Estimates, from a fitted model

# ML-estimated volume per atom [Å³]; ML-estimated shear modulus [GPa]; ML-estimated Debye temperature [K]
AgNbO(OH)4 [P-1] | 10.2 16 284
Ba₅Tb₂Sb₄O₂ | 31 26 201
sodium praseodymium silver telluride NaPr₂Ag₃Te₅ | 29 18 173
P₂₀Rh₃ | 16.9 74 534
Mn1.7Ni1.3Sn | 14.9 52 316
In₂Sb₂H₁₆Hf₄S₇N₂ [C2/c] | 15.4 14 221
CdSnSH₆O₃F₆ | 11.2 12 269
Tm-In-Ag-Cu compound TmInAg₀.₀₃Cu₁.₉₇ | 17.5 45 280
AlFeCCl₄O | 24 9 213
thulium iron selenide TmFeSe₃ | 22 27 221
Zn0.9Mg0.1MoN2 | 10.0 140 586
La6Al2GeSe14 | 26 25 235
CoPtPO₆ [P312] | 10.9 58 408
ZnSb₂TeO₇ | 13.7 38 325
Gd-Ga-Ni compound GdGaNi₂ | 16.4 42 276
Zr3Ir3As4 | 17.0 73 286